A machine-learned model estimated all of the following values to approximate the stated functional; they are not calculations or measurements. Some random noise has been added.

For interstitial Fe next to interstitial Zn in diamond-cubic Ge (Fd-3m), the ML-predicted DFT-HSE06 pair binding energy (neutral defects, positive if bound) is 1.7 eV.
For the amorphous B₀.₉Hf₀.₁O₁.₅₅/Si(100) heterointerface hosting N at an interstitial site (remark: an idealized interface; a learned potential made the glass), the segregation energy (final minus initial energy as the dopant leaves the semiconductor interior for the best interface site) expected from ML-predicted DFT-r2SCAN is -1.31 eV.
At the ML-predicted DFT-r2SCAN level, the work of separation after relaxation for the CuZn(110)/Mg-terminated KMgF₃(001) interface after the addition of 2.1 H atoms per square nanometre (remark: not checked against measurements) is 0.21 J m⁻².
For Ag_i-Se_Si in zinc blende SiGe (#216, an ordered alloy), ML-predicted DFT-HSE06 gives the E_b (neutral pair from neutral constituents, > 0 is attractive) as 0.5 eV.
Applied to the defect in diamond-cubic Ge (No. 227) made by adding interstitial Li to a cluster of three Mg substituted next to a vacancy, ML-predicted DFT-HSE06 gives the interstitial detachment energy (cost of moving the added interstitial far from the cluster, all species neutral) as about 1.1 eV.
Within the ML-predicted DFT-HSE06 approximation, the complex binding energy (positive means attraction) for neutral pair from neutral constituents for the vacancy–niobium complex (V_Se–Nb_W) in 2H-tungsten(IV) selenide takes the value about 0.18 eV.
Our ML-predicted r2SCAN+rVV10 estimate of the relaxed work of adhesion for NiAl(110) on ZrSi(111) with 1.4e15 atoms/cm² of Si between them (remark: this method has passed no lab check, and failed one on pairs that react) is 2.5 J m⁻².
If you need the relaxed adhesion energy (work per area to split the interface, minimized over which surface keeps the impurity) for the Pd(111)/Ta₂C(011̄2) boundary decorated with H at 13.3 atoms per nm² (remark: not checked against measurements), ML-predicted DFT-r2SCAN gives 3.0 J m⁻².
